ML-r2SCAN meta-GGA gives V_O⁰ in Tl₂LuO₃ (space group #164) (O-rich) a defect formation energy of 2.82 eV. ML-r2SCAN meta-GGA gives Na2SnI3Cl3O18 (space group P21/m) a static permittivity of 9.2. ML-r2SCAN+rVV10 predicts that a bilayer of MnS₂ (remark: this method failed a lab check) has a work of separation of 0.301 J/m². ML-r2SCAN meta-GGA predicts that K₄Y₃Ge₄BSe₁₆ (space group #44) has an energy of formation of -1.13 eV per atom. ML-RPBE predicts that VCr₄Zn₃I(001) (space group #12) has an adsorption energy of O by RPBE of 0.59 eV. ML-r2SCAN with HSE06 band edges gives V_Sr in Cs₂Sr₂SbAsO₆ (space group #143) (in the growth that favours it most) (remark: further charges may be stable) a formation energy with Fermi level in mid gap of 1.44 eV. ML-r2SCAN meta-GGA predicts that Zn₂BeSe₃(11̄0) (space group #1) (from the bulk band edges) has an ionization potential of 5.96 eV. ML-r2SCAN meta-GGA predicts that PtZn3 (space group Pm-3m) has a shear modulus of 44.3 GPa. ML-r2SCAN meta-GGA predicts that Sb₂O₂(SO₄) (space group #15) (remark: without LO-TO splitting) has a top optical phonon of 1167 cm⁻¹. ML-r2SCAN+U gives CaNiPdO4 (space group Imma) a hole mass of 2.15 m_e. ML-r2SCAN meta-GGA predicts that largely disordered LaSr on amorphous HfO2 with 7 O/nm² between them (remark: a learned potential made the glass) has a unrelaxed work of separation of 3.31 J/m². ML-r2SCAN meta-GGA predicts that the PdSi/BeTe(001) interface has an interface energy of 0.91 J/m². ML-r2SCAN meta-GGA gives V_Al⁰ in Al₅As₃S₃ (space group #25) (Al-rich) a defect formation energy of 4.49 eV. ML-r2SCAN+rVV10 with HSE06 band edges gives Na_F in KNaMg₂F₆ (space group #225) (remark: further charges may be stable) a transition level above valence band (+1/0) of 6.95 eV. ML-r2SCAN+rVV10 predicts that amorphous N59B41 at 2.539 g/cm³ (remark: a learned potential made the glass) has a Young's modulus of 249 GPa. ML-r2SCAN+rVV10 predicts that a bilayer of PtI (remark: this method failed a lab check) has a work of separation of 0.395 J/m². ML-r2SCAN meta-GGA predicts that the (100) surface of SiB4O8 (space group Pnma) has an ionization potential of 8.79 eV. an ML model of the study of adsorption in HSE06 (starting from r2SCAN's structures) gives AlTaGe(001) (space group #139) an adsorption energy of H2O by HSE06 of -0.59 eV. ML-r2SCAN+D3 gives As-Te-Si glass (35 at.% Te and 22 at.% Si, balance As) (remark: a learned potential made the glass) an estimated gap without tail states of 1.27 eV. ML-r2SCAN meta-GGA gives MgZnGe₂O₆ (space group #59) an electronic permittivity of 3.26. ML-r2SCAN meta-GGA gives amorphous ZrO₂ with a crystalline HfWC₂ overlayer (remark: a learned potential made the glass; this method failed a lab check) an effective work function of 3.90 eV. ML-r2SCAN meta-GGA predicts that Ba5Gd4P6O26 (space group P21) (at 300 K) has an isotopically pure lattice thermal conductivity of 0.93 W/(m K). ML-r2SCAN meta-GGA gives Mg₅Zn₄Fe₃RhO₁₅ (space group #160) a mean electron mass of 7.8 electron masses. ML-HSE06+SOC predicts that CdS0.8125Se0.1875/In0.25Al0.75As0.625Sb0.375 on InP(001) (remark: this method failed a lab check) has a hole barrier from the first layer into the second of -1.41 eV.